Machine-learning estimates, not calculations

{"formula": "YOF", "sg": "R-3m", "case": "interstitial As atom carrying total charge +3, rhombohedral", "xc": "ML-r2SCAN", "kinetic barrier to long-range diffusion [eV]": 1.54}
{"formula": "CaF2", "sg": "Fm-3m", "case": "Hf_int, q = +2, fluorite-type", "xc": "surrogate r2SCAN", "kinetic barrier to long-range diffusion [eV]": 2.15}
{"formula": "Si2N2O", "case": "F in interstitial configuration [+1], orthorhombic", "xc": "estimated HSE06", "energy barrier for diffusion (excluding formation) [eV]": 1.85}
{"formula": "rhombohedral LiTaO3", "case": "diffusing S interstitials in the 0 charge state", "xc": "surrogate r2SCAN", "migration enthalpy [eV]": 0.72}
{"formula": "SiC", "sg": "P63mc", "case": "+3 state of Cr in interstitial configuration, 4H", "xc": "ML-estimated r2SCAN", "migration barrier [eV]": 2.84}
{"formula": "Ga2O3", "case": "Mn_int^+4, β-phase", "xc": "ML-predicted HSE06", "diffusion barrier [eV]": 1.25}
{"formula": "In2O3", "sg": "Ia-3", "case": "W in interstitial configuration, q = +1, bixbyite", "xc": "ML-HSE06", "migration barrier [eV]": 1.87}
{"formula": "zinc-blende CdTe", "case": "diffusing Cr interstitials in charge state +1", "xc": "surrogate r2SCAN", "migration barrier [eV]": 0.45}
{"formula": "InGaAs2", "sg": "P-4m2", "case": "interstitial Mn diffusion, ordered zinc-blende, charge +3", "xc": "ML-estimated r2SCAN", "migration barrier [eV]": 0.88}
{"formula": "tetragonal ZrO2", "case": "interstitial Mo atom [+2]", "xc": "ML-predicted r2SCAN", "hopping barrier for long-range diffusion [eV]": 2.16}
{"formula": "zinc-blende GaSb", "case": "Sn atom at an interstitial site with charge +2", "xc": "surrogate r2SCAN", "activation energy for migration [eV]": 1.13}
{"formula": "TaC", "sg": "Fm-3m", "case": "Si_C–V_C pair, rock-salt", "xc": "estimated r2SCAN", "migration barrier [eV]": 3.97}
{"formula": "Si3N4", "case": "interstitial C atom, q = 0, β-phase", "xc": "surrogate r2SCAN", "migration enthalpy [eV]": 1.14}
{"formula": "HfO2", "case": "Cr atom at an interstitial site in the +2 charge state, monoclinic", "xc": "ML-predicted r2SCAN", "activation energy for migration [eV]": 2.89}
{"formula": "ZnSe", "sg": "F-43m", "case": "Zr atom at an interstitial site with charge +2, zinc-blende", "xc": "ML-HSE06", "rate-limiting migration barrier [eV]": 1.4}
{"formula": "zinc-blende BAs", "case": "-2 state of Cd(B) diffusing via V(B)", "xc": "ML-HSE06", "migration enthalpy [eV]": 3.94}
{"formula": "Ta", "case": "Ta-site Ba with an adjacent Ta vacancy, bcc", "xc": "ML-r2SCAN", "kinetic barrier to long-range diffusion [eV]": 1.53}
{"formula": "Si", "sg": "Fd-3m", "case": "interstitial In atoms carrying total charge +3, diamond-cubic", "xc": "estimated r2SCAN", "hopping barrier for long-range diffusion [eV]": 1.23}
{"formula": "α-Al2O3", "case": "Cr(i)^+2", "xc": "surrogate r2SCAN", "hopping barrier for long-range diffusion [eV]": 3.93}
{"formula": "BN", "sg": "P63/mmc", "case": "Be interstitial, q = 0, hexagonal", "xc": "ML-HSE06", "migration barrier [eV]": 0.3}
{"formula": "ZrSiO4", "sg": "I41/amd", "case": "migration of interstitial Pt, zircon-type, charge +2", "xc": "surrogate r2SCAN", "migration enthalpy [eV]": 1.06}
{"formula": "MgO", "case": "vacancy-mediated Sb_Mg (V_Mg partner) in charge state +1, rock-salt", "xc": "ML-estimated r2SCAN", "migration barrier [eV]": 3.33}
{"formula": "LaAlO3", "case": "diffusing Br interstitials in charge state +1, rhombohedral", "xc": "ML-HSE06", "diffusion barrier [eV]": 1.59}
{"formula": "HfSiO4", "sg": "I41/amd", "case": "mobile interstitial Sb carrying total charge +1, zircon-type", "xc": "ML-predicted HSE06", "migration energy [eV]": 0.67}